Calculated results with some random noise added

{"compound": "monoclinic hafnia", "system": "W(Hf)–Ba(Hf) complex", "method": "approximate HSE", "remark": "some electrons of Ba_Hf–W_Hf(-3) may be the host's own", "binding energy (positive if they attract) (Ba_Hf(-2) + W_Hf(-1) → Ba_Hf–W_Hf(-3)) [eV]": -0.13}